# Neural-network predictions (not calculations)

At the ML-r²SCAN level, Mn<sub>6</sub>Ag<sub>2</sub>C (P4/mmm) shows a magnetic energy difference ΔE = E<sub>other</sub> − E<sub>FM</sub> (lowest-energy other order) of -98 meV per magnetic atom. According to ML-r²SCAN, Pd<sub>8</sub>SnGe<sub>2</sub> (Immm) has a best-axis ρλ of 12.3 ×10⁻¹⁶ Ω m². At the ML-r²SCAN level, Gd<sub>3</sub>SeAlS<sub>7</sub> (P6<sub>3</sub>) shows an elastic anisotropy (universal index) of 0.125. At the ML-r²SCAN level, La<sub>6</sub>Co<sub>2</sub>Al (C2/m) shows an Im(ε) at 633 nm of 24.9. At the ML-r2SCAN+U level, ZnV<sub>3</sub>(P<sub>2</sub>O<sub>7</sub>)<sub>2</sub> (P2<sub>1</sub>/c) shows a ΔE to next CB (same spin) of 0.48 eV. At the ML-r²SCAN level, CrSi3 (Fmmm) shows a second-order elastic constant C<sub>44</sub> of 142.1 GPa. At the ML-r2SCAN+rVV10 level, CdGa<sub>4</sub>Sb<sub>4</sub>S (R3m) shows a phonon contribution to the Helmholtz free energy (T = 298 K) of -36 meV per atom. At the ML-r2SCAN+rVV10 level, trigonal Ag<sub>2</sub>BaS<sub>2</sub>(10-11) covered by rhombohedral TlSbTe<sub>2</sub>(0001) shows a shortest interatomic distance across the interface of 2.84 Å. According to ML-r²SCAN, AlZr<sub>4</sub>N<sub>3</sub> (P6<sub>3</sub>/mmc) has an average phonon frequency of 311 cm-1. At the ML-r2SCAN+rVV10 with HSE06 band edges level, a tetragonal FePt(100)/cubic ZnS(111)A stack (remark: this method failed a lab check) shows a p-SBH of 1.87 eV. At the ML-r²SCAN level, Pt<sub>7</sub>CdGe<sub>2</sub> (I4/mmm) shows a real part ε<sub>1</sub> of the complex permittivity for 633 nm light of -6.8. According to ML-r²SCAN, Pd7AlP2Te2 (I4/mmm) has a 633 nm reflectance of 69.9 %.